Values estimated by a neural network (not simulated directly).

Q: What does ML-r2SCAN+rVV10 with HSE06 band edges give for the Cu (110)–single-layer α-In₂Se₃ (tetrahedral In down) interface (remark: this method failed a lab check)?
A: The electron barrier is 0.17 eV.

Task: estimate the ML-r2SCAN+rVV10 with HSE06 band edges result for the Ir (100)–single-layer HfSe₂ interface (remark: this method failed a lab check).
Answer: electron barrier 0.46 eV

Q: What does ML-r2SCAN+rVV10 with HSE06 band edges give for the Pd (100)–single-layer MoSe₂ interface (remark: this method failed a lab check)?
A: The electron barrier is 0.99 eV.

Q: What does ML-r2SCAN+rVV10 with HSE06 band edges give for monolayer WSi2N4 on HfSiS (remark: this method failed a lab check)?
A: The electron barrier is 1.84 eV.

Task: estimate the ML-r2SCAN+rVV10 with HSE06 band edges result for the CoSi₂ (111)–single-layer h-BN interface (remark: this method failed a lab check).
Answer: electron barrier 3.82 eV

Task: estimate the ML-r2SCAN+rVV10 with HSE06 band edges result for the ZrN (100)–single-layer GeSe interface (remark: this method failed a lab check).
Answer: electron barrier 0.27 eV

Task: estimate the ML-r2SCAN+rVV10 with HSE06 band edges result for the HfTe₂–single-layer Sb₂Te₃ interface (remark: this method failed a lab check).
Answer: electron barrier 0.36 eV

Q: What does ML-r2SCAN+rVV10 with HSE06 band edges give for the Rh (111)–single-layer WSSe (Se side down) interface (remark: this method failed a lab check)?
A: The electron barrier is 1.14 eV.

Q: What does ML-r2SCAN+rVV10 with HSE06 band edges give for monolayer α-In2Se3 (octahedral In down) on ZrN(100) (remark: this method failed a lab check)?
A: The electron barrier is -0.46 eV.

Q: What does ML-r2SCAN+rVV10 with HSE06 band edges give for the Ti₃C₂Cl₂–single-layer MoSe₂ interface (remark: this method failed a lab check)?
A: The electron barrier is 0.82 eV.

Task: estimate the ML-r2SCAN+rVV10 with HSE06 band edges result for monolayer Bi2Te3 on Zn(0001) (remark: this method failed a lab check).
Answer: electron barrier -0.67 eV

Task: estimate the ML-r2SCAN+rVV10 with HSE06 band edges result for the ZrN (100)–single-layer BiOCl interface (remark: this method failed a lab check).
Answer: electron barrier -0.75 eV

Task: estimate the ML-r2SCAN+rVV10 with HSE06 band edges result for monolayer MoSSe (Se side down) on TiTe2 (remark: this method failed a lab check).
Answer: electron barrier 1.32 eV

Task: estimate the ML-r2SCAN+rVV10 with HSE06 band edges result for monolayer MoSSe (Se side down) on Fe(110) (remark: this method failed a lab check).
Answer: electron barrier 0.91 eV

Q: What does ML-r2SCAN+rVV10 with HSE06 band edges give for the NbS₂–single-layer MoSe₂ interface (remark: this method failed a lab check)?
A: The electron barrier is 1.76 eV.

Task: estimate the ML-r2SCAN+rVV10 with HSE06 band edges result for the IrTe₂–single-layer WSSe (S side down) interface (remark: this method failed a lab check).
Answer: electron barrier 0.85 eV

Task: estimate the ML-r2SCAN+rVV10 with HSE06 band edges result for the Pt (111)–single-layer GeSe interface (remark: this method failed a lab check).
Answer: electron barrier 1.04 eV

Task: estimate the ML-r2SCAN+rVV10 with HSE06 band edges result for the Al (110)–single-layer MoSSe (S side down) interface (remark: this method failed a lab check).
Answer: electron barrier 0.27 eV

Task: estimate the ML-r2SCAN+rVV10 with HSE06 band edges result for monolayer MoSSe (S side down) on NiTe2 (remark: this method failed a lab check).
Answer: electron barrier 0.40 eV

Task: estimate the ML-r2SCAN+rVV10 with HSE06 band edges result for the W (110)–single-layer MoSe₂ interface (remark: this method failed a lab check).
Answer: electron barrier 0.80 eV

Q: What does ML-r2SCAN+rVV10 with HSE06 band edges give for the RhTe₂–single-layer WSSe (Se side down) interface (remark: this method failed a lab check)?
A: The electron barrier is 1.48 eV.

Q: What does ML-r2SCAN+rVV10 with HSE06 band edges give for monolayer WSi2N4 on TiTe2 (remark: this method failed a lab check)?
A: The electron barrier is 2.00 eV.

Q: What does ML-r2SCAN+rVV10 with HSE06 band edges give for the Al (110)–single-layer α-In₂Se₃ (octahedral In down) interface (remark: this method failed a lab check)?
A: The electron barrier is -0.34 eV.

Task: estimate the ML-r2SCAN+rVV10 with HSE06 band edges result for the Ag (110)–single-layer PdSe₂ interface (remark: this method failed a lab check).
Answer: electron barrier 0.69 eV